These calculated values have been blurred a little, so none is exact

When the Ti-on-Hf substitution in the first coordination shell of Ca on the Hf sublattice in monoclinic HfO2 is calculated with approximate HSE06, the complex binding energy for total charge -2 is 0.09 eV.